| Compound | Space group | Case | Functional | Change in total cell magnetization due to one vacancy [μB] |
|---|---|---|---|---|
| AgTeO4 | P-1 | neutral O vacancy | ML-DFT-r2SCAN | 0.015 |
| K7NbTl7I33 | No. 14 | neutral Tl vacancy defect | ML-r2SCAN+rVV10 | 0.429 |
| CaRh2Ga2 | No. 129 | neutral Ca vacancy defect | ML-DFT-r2SCAN | 0.002 |
| BaTi2Ru4O11 | No. 15 | neutral O vacancy defect | ML-DFT-r2SCAN | 0.009 |
| Ga9Ag | No. 47 | neutral Ga vacancy defect | ML-DFT-r2SCAN | 0.005 |
| Cr5Ge4 | No. 62 | neutral Ge vacancy defect | ML-DFT-r2SCAN | 0.935 |
| BiAsS4 | No. 88 | neutral S vacancy defect | ML-DFT-r2SCAN | -0.001 |
| Sc4V6AsN | C2 | neutral N vacancy | ML-DFT-r2SCAN | 0.010 |